Estimated by a model fitted to DFT

According to ML-predicted HSE06, a single Cl atom replacing C paired with interstitial K at nearest-neighbour distance in 4H-SiC (space group P63mc) has a binding energy (positive if they attract) (Cl_C(+3) + K_i(+1) → Cl_C–K_i(+4)) of -1.27 eV.
At the ML-HSE06 level, Ga substituting for Ge in the first coordination shell of Au substituting for Si in zinc-blende SiGe (an ordered alloy) shows a complex binding energy for total charge +1 of 0.53 eV.
According to estimated HSE06, a C_Hf substitution next to a Ge_Zr substitution in HfZrO4 (space group Pc) (an ordered alloy) has a stabilization energy of the pair in C_Hf(-4) + Ge_Zr(-2) → C_Hf–Ge_Zr(-6) of -0.12 eV.
At the ML-estimated HSE06 level, the 1NN complex of C substituting for As with Cu on the In sublattice in In0.5Ga0.5As, with In and Ga in alternate (001) planes (the real alloy is mostly random) shows a binding energy when E_F lies at the conduction band's bottom of -0.84 eV.